Surrogate-model predictions

cubic BAs (F-43m), interstitial C atom with an extra Cl atom between lattice sites as its nearest neighbour by ML-predicted HSE06 => binding energy in the neutral charge state 1.29 eV
SiC, interstitial Cu atom carrying total charge +2, 4H by ML-predicted r2SCAN => migration energy 1.68 eV
anatase TiO2, -4 state of the Zn_Ti–V_Ti complex by ML-predicted r2SCAN => migration energy 2.33 eV
HfO2 (Pca21), 1NN complex of an interstitial O atom with a single Cu interstitial by surrogate HSE06 => energy released by the reaction Cu_i(-1) + O_i(-2) → Cu_i–O_i(-3) 0.38 eV